Estimated by a model fitted to DFT

ML-predicted HSE06 gives a Ta dopant on a Hf site paired with a Ti dopant on a Hf site in monoclinic HfO2 (P2_1/c) (remark: shallow levels aren't counted) an E(-/2-) - E_VBM of 5.28 eV.